Surrogate-model predictions

ML-predicted r2SCAN+rVV10 gives F-43m InP(110) on P42/mnm MnF2(100) a work per unit area to separate the interface into two free surfaces of 0.51 J m⁻².